Surrogate-model predictions (not calculations).

When Sr$_2$GdCu$_2$Te$_{10}$O$_{16}$ in P312 is calculated with ML-DFT-r2SCAN, the bulk elastic modulus is 41.4 GPa. When Y$_4$GeTeS$_2$ in I$\bar{4}$m2 is calculated with ML-DFT-r2SCAN, the bulk elastic modulus is 78 GPa. When Sc$_2$IrZn in Fm$\bar{3}$m is calculated with ML-DFT-r2SCAN, the bulk elastic modulus is 128 GPa. When NaPt3O6 in Cmmm is calculated with ML-DFT-PBEsol, the bulk elastic modulus is 202 GPa. When ZrHf7C8 in Fm-3m is calculated with ML-DFT (LDA), the bulk elastic modulus is 260 GPa. We ran ML-DFT-r2SCAN on Hf$_4$Sn$_2$B$_3$WC$_2$ in Cm and found that its bulk elastic modulus is 173 GPa. We ran ML-r2SCAN+rVV10 on SrHfGeP in Pmmm and found that its bulk elastic modulus is 75 GPa. We ran ML-DFT-r2SCAN on VFe$_2$Zn$_3$ in P$\bar{3}$m1 and found that its bulk elastic modulus is 123 GPa. When CaHoCo$_5$P$_4$ in I$\bar{4}$m2 is calculated with ML-DFT-r2SCAN, the bulk elastic modulus is 159 GPa. We ran ML-DFT-r2SCAN on K$_8$Al$_6$HGe$_6$O$_{26}$Br in P1 and found that its bulk elastic modulus is 47.5 GPa. We ran ML-r2SCAN+rVV10 on AcLaAsAuSe$_6$ in P$\bar{1}$ and found that its bulk elastic modulus is 38.4 GPa. When SrScZr$_2$N$_4$ in R$\bar{3}$m is calculated with ML-DFT-r2SCAN, the bulk elastic modulus is 194 GPa.